A fitted model's guesses

We ran ML-r2SCAN+rVV10 on potassium calcium tin fluoride (K2CaSnF6) [P21/c] and found that its bulk elastic modulus is 44.4 GPa.